Machine-learning estimates, not calculations

According to estimated r2SCAN+rVV10, bcc Mo(110) on top of cubic ScPt$_{3}$(111) has a work of separation per unit area of 4.57 J/m2.